According to ML-HSE06, Cs6Po2O in P-3m1, no. 164 has an estimated band gap of 2.20 eV.
At the ML-HSE06 level, InSn2S4 in Cmmm, no. 65 shows an estimated band gap of 0.00 eV.